# Neural-network predictions for known or invented materials

Calculations on Si(110) contacted by Co2Si, with segregated Ge with ML-r2SCAN yield an interfacial energy σ of 0.64 J/m^2. With ML-r2SCAN with hybrid band edges, we obtain for InGaAs2 covered by Ti0.7Ta0.3O2.15 (remark: a learned potential made the glass; this method failed a lab check) a conduction band lineup (Ti0.7Ta0.3O2.15 measured from InGaAs2) of 1.61 eV. With ML-r2SCAN, we obtain for Al5O3(AsO4)3 in C2 (remark: without LO-TO splitting) a maximum zone-center phonon frequency (no LO-TO splitting) of 1035 cm⁻¹. Calculations on 3C-SiC(110) contacted by FeAl with ML-r2SCAN yield an interfacial energy σ of 2.27 J/m^2. Calculations on CoAl(110) on CeO2(111) (fluorite structure) with ML-r2SCAN+rVV10 (remark: this method failed a lab check) yield a work of interfacial separation per unit area of 1.76 J/m^2. Calculations on Ca2La8Ge4Pd9S22 in P-4m2 with ML-HSE06 yield a predicted electronic band gap of 1.38 eV. Calculations on Cd2B2Se5 in R3m with ML-HSE06 yield a predicted electronic band gap of 1.82 eV. Calculations on SrBi2O4(100) deposited on cubic GaN(110) with ML-r2SCAN+rVV10 with HSE06 band edges yield a valence band lineup (SrBi2O4 measured from GaN) of -0.70 eV.